Estimates, from a fitted model

# ML-estimated fundamental band gap [eV]; ML-estimated bulk modulus B [GPa]; ML-estimated melting point [K]
Cd2BiPO6 [Cmc21]: 3.37 90 1300
SiBr0.4F3.6: 8.05 10 320
GeTe0.95Se0.05: 0.66 36 860
LaC4N6: 4.62 50 960
Cu2ZnSn0.26Ge0.74S4: 1.94 80 1300
HgAg2As2S6: 1.94 28 720
Bi0.3B0.7O2: 2.84 39 830
CdHg2CaTe4: 0.91 35 1000
Si0.42Ge0.58 [P63/mmc]: 0.97 80 1200
BiCa2PO6 [Pnma]: 3.69 78 1500
Zr0.99Cs0.01OSe: 2.17 110 2000
Lu0.1Er0.9AsO4: 5.71 140 1900
YH6Cl3O3: 6.98 25 530
K4Al4Si3.8Ge15.2: 0.90 52 900
RuAsSe: 0.99 130 1500
CoGe2S5: 2.18 29 1000
Cs0.1Rb0.9I: 5.76 11 870
LuScIn2O6: 3.79 170 2300
BiSeCl: 1.52 30 800
HgZnGeSe4: 1.65 42 1100
Bi1.5Sb0.5Te1.31Se1.69 [R-3m]: 0.25 44 930
CdS0.2O0.8: 1.94 110 1500
La8As2S15 [I41cd]: 2.36 61 1600
La4GaSbO9: 3.91 100 1900
Al0.96In0.04As0.173Sb0.827: 1.54 59 1300
La2Zr1.64Ce0.36O7: 4.05 150 2400
Al2Cu2SeO3: 2.48 120 1600
Ca6Ge6O24H12: 5.61 69 1200
BaRbSb: 1.32 20 1200
Pb0.83Sr0.17Se: 0.65 51 1300
AlP0.966Sb0.034: 2.26 90 2200
KCuSiSe2.92Te0.08: 2.06 28 950